Estimated by a model fitted to DFT

When a nearest-neighbor pair of an Y atom occupying a Ca site and a Ti atom occupying a Ca site in alpha-CaF2 is calculated with ML-predicted HSE06 (remark: shallow levels aren't counted), the transition level above valence band (+3/+2) is 3.92 eV.